Surrogate-model predictions

| compound | theory | remark | interface separation energy [J m⁻²] |
|---|---|---|---|
| antifluorite Ir2P(100) on tetragonal MoB(001) | ML-r2SCAN+rVV10 | - | 5.69 |
| cubic Ir(110) on cubic PtP2(110) | ML-r2SCAN+rVV10 | this method failed a lab check: work of separation | 3.94 |
| Fdd2 Y3Ge5(001) on P63/mmc Ho(10-10) | ML-r2SCAN+rVV10 | - | 2.59 |
| Pbcn FeAl3Si2(100) on I4/m Nb5Te4(110) | ML-r2SCAN+rVV10 | - | 0.92 |
| cubic LaH2(111) on rhombohedral NaLuS2(0001) | ML-r2SCAN+rVV10 | this method failed a lab check: work of separation | 0.54 |
| cubic ScPd3(100) on trigonal La2O2S(01-11) | ML-r2SCAN+rVV10 | this method failed a lab check: work of separation | 1.57 |
| tetragonal TaAs(103) on orthorhombic Pd7Se4(100) | ML-r2SCAN+rVV10 | - | 2.09 |
| Pm-3m SrMg(100) on I4/mmm MoSi2(101) | ML-r2SCAN+rVV10 | - | 2.55 |
| fcc Cu(100) on cubic NiMnSb(100) | ML-r2SCAN+rVV10 | - | 2.76 |
| hexagonal C(0001) on monoclinic BaBiO3(10-1) | ML-r2SCAN+rVV10 | this method failed a lab check: work of separation | 0.35 |
| C2/m CuAl(11-2) on Cmcm FeAl6(100) | ML-r2SCAN+rVV10 | - | 2.73 |
| TiSi2(010) (Cmcm) on orthorhombic CaCl2(100) | ML-r2SCAN+rVV10 | this method failed a lab check: work of separation | 0.62 |